crystal & functional & interface energy E$_{int}$ [J/m2] \\
\hline
PtZn/AlSb (001) stack & ML-r2SCAN & 0.10 \\
Pt$_{3}$Ga/InAlAs$_{2}$ (001) stack & ML-r2SCAN & 0.22 \\
ZrOs/diamond (110) stack & ML-r2SCAN & 3.63 \\
Sr/AlGaN$_{2}$ (10-10) stack & ML-r2SCAN & 0.31 \\